## Hf20Al3Ga3Bi6 (space group No. 111)
ML-r²SCAN results
bulk modulus: 113 GPa

## two-layer Pt2AlTe3
ML-r2SCAN+rVV10 results
remark: this method failed a lab check
reversible work of separation per unit interface area: 0.50 J/m²

## La2CuNiP4Pd2 (space group No. 115)
ML-r²SCAN results
bulk modulus: 124 GPa

## Nb5HfN5 (space group No. 12), N interstitial migration, path: the easiest
ML-r2SCAN on a learned potential's paths results
migration energy ΔE_m: 2.2 eV

## KPrS2 (10-14) [R-3m] on a CaSnO3 (0001) [R-3] substrate
ML-r2SCAN+rVV10 results
remark: this method failed a lab check
work of separation (WoS): 0.7 J/m²

## 1L Sb2Te3 contacted by Ru (10-11)
ML-r2SCAN+rVV10 results
unrelaxed work of separation W_sep: 3.0 J/m²

## TaSb2 (20-1) [C2/m] on a V3S (110) [I-42m] substrate
ML-r2SCAN+rVV10 results
remark: this method failed a lab check
work of separation (WoS): 2.0 J/m²

## LaTa3O9 (space group No. 12), Br at the O position
ML-HSE06 results
remark: further charges may be stable
acceptor ionization energy (0/1-): 4.0 eV